Surrogate-model predictions

Task: estimate the ML-HSE06 hybrid DFT result for a pair made of an arsenic atom occupying an oxygen lattice site and a germanium atom occupying an aluminum lattice site (As_O–Ge_Al) in theta-Al2O3 (remark: shallow levels aren't counted).
Answer: trap level Et − Ev (0/−2) 5.8 eV

Task: estimate the ML-HSE06 hybrid DFT result for a pair made of a barium atom occupying a hafnium lattice site and a lanthanum atom occupying a hafnium lattice site (Ba_Hf–La_Hf) in monoclinic HfO2 (remark: shallow levels aren't counted).
Answer: trap level Et − Ev (+1/0) 0.48 eV

Q: What does ML-HSE06 hybrid DFT give for a pair made of a lanthanum atom occupying a carbon lattice site and an oxygen atom occupying a silicon lattice site (La_C–O_Si) in 4H-SiC (P63mc) (remark: shallow levels aren't counted)?
A: The trap level Et − Ev (+2/+1) is 0.77 eV.